ML-r2SCAN+U predicts that orthorhombic Na2NiO2 (space group #71) has a ratio of bulk to shear moduli (K/G) of 2.26.
ML-r2SCAN+rVV10 gives rhombohedral SrSn2P2 (space group #166) a ratio of bulk to shear moduli (K/G) of 1.34.
ML-DFT (r2SCAN) predicts that TiGe (space group P4/nmm) has a ratio of bulk to shear moduli (K/G) of 2.20.
ML-DFT (r2SCAN) predicts that orthorhombic PrPtGa (space group #62) has a ratio of bulk to shear moduli (K/G) of 3.93.
ML-DFT (r2SCAN) predicts that orthorhombic Zr7Nb8O22(O2) (space group #25) has a ratio of bulk to shear moduli (K/G) of 2.01.
ML-r2SCAN+rVV10 gives YPS4 (space group I41/acd) a ratio of bulk to shear moduli (K/G) of 1.84.
ML-DFT (r2SCAN) predicts that hexagonal Co6AgPd2 (space group #189) has a ratio of bulk to shear moduli (K/G) of 2.88.
ML-DFT (r2SCAN) gives ZrMo3In2Th2 (space group P3m1) a ratio of bulk to shear moduli (K/G) of 2.85.
ML-DFT (r2SCAN) predicts that monoclinic ordered La3FeS1.5Se0.5 (space group #12) has a ratio of bulk to shear moduli (K/G) of 1.93.
ML-DFT (r2SCAN) predicts that tetragonal Li3GeS4 (space group #121) has a ratio of bulk to shear moduli (K/G) of 2.48.
ML-DFT (r2SCAN) predicts that Mg3ScAl (space group C2/m) has a ratio of bulk to shear moduli (K/G) of 1.73.
ML-DFT (r2SCAN) gives hexagonal Mg4Pd2CoGa (space group #187) a ratio of bulk to shear moduli (K/G) of 2.07.